Surrogate-model predictions

I4/mmm HfH2(101) on P6/mmm AlB2(10-11) by surrogate r2SCAN+rVV10 -> work of separation per unit area 2.88 J/m2